Formula, Functional, Interface energy [J/m²]
CoIn2 on an AlAs(001) substrate, ML-DFT-r2SCAN, 0.75
AuIn2 on a Ga2AsSb(110) substrate, ML-DFT-r2SCAN, 0.60
HfMo2 on a diamond(111) substrate, ML-DFT-r2SCAN, 3.05
"ScH2 on a Si(111) substrate, with B segregation", ML-DFT-r2SCAN, 0.62
HfRu on an InAlP2(001) substrate, ML-DFT-r2SCAN, 0.73
Ni on a H-terminated diamond(001) substrate, ML-DFT-r2SCAN, 2.66
ScGa3 on an InGaP2(001) substrate, ML-DFT-r2SCAN, 0.14
YZn on an InGaP2(110) substrate, ML-DFT-r2SCAN, -1.56
Pt2Si on AlGaAs2(001), ML-DFT-r2SCAN, 0.69
Ni2Ga3 on an InP(110) substrate, ML-DFT-r2SCAN, 1.04
CoZn13 on a SiGe(110) substrate, ML-DFT-r2SCAN, 0.85
Nb4N5 on GaP(001), ML-DFT-r2SCAN, 1.60
RhGe on a Ga2AsP(001) substrate, ML-DFT-r2SCAN, 1.02
Ag on a β-Ga2O3(100) substrate, ML-DFT-r2SCAN, 1.38
La5Si3 on a CdTe(001) substrate, ML-DFT-r2SCAN, -1.38
NbCrN on ZnO(000-1), ML-DFT-r2SCAN, -2.42
Cr3Si on a GaP(110) substrate, ML-DFT-r2SCAN, 1.88
"ScAg4 on a Si(111) substrate, with Pd segregation", ML-DFT-r2SCAN, 0.11
Sc3RuC4 on a 6H-SiC(000-1) substrate, ML-DFT-r2SCAN, 1.51
Ta2Se on an InGaP2(110) substrate, ML-DFT-r2SCAN, 0.24
Nb3Ga2 on a Si(110) substrate, ML-DFT-r2SCAN, 0.73
TaNi2 on BeTe(110), ML-DFT-r2SCAN, 1.27
Na on a CdS(0001) substrate, ML-DFT-r2SCAN, -2.71
HfRh on ZnS(001), ML-DFT-r2SCAN, 0.02